Estimated by a model fitted to DFT

formula & method & interface separation energy [J/m²] \\
\hline
Hf₃AlN(010)/Ni₃P(101) junction & surrogate r2SCAN+rVV10 & 4.71 \\
TmMg(110)/Ti₆Ge₅(110) junction & surrogate r2SCAN+rVV10 & 2.77 \\